Estimates from a network trained on simulations for materials that may not exist:

With ML-r2SCAN with HSE06 band edges, we obtain for a substitutional Cl impurity at the O site in rhombohedral Sr<sub>2</sub>CuO<sub>2</sub>Br [#166] (Δμ at the growth limit of lowest defect ΔH<sub>f</sub>) (remark: further charges may be stable) a formation energy in the -1 charge state with the Fermi level at the valence band maximum of 6.50 eV. With ML-DFT (r2SCAN), we obtain for monoclinic Sr<sub>3</sub>Au<sub>4</sub>Al<sub>7</sub> [#12] a Q<sub>LSP</sub> (−ε′/ε″) at 633 nm of 0.47.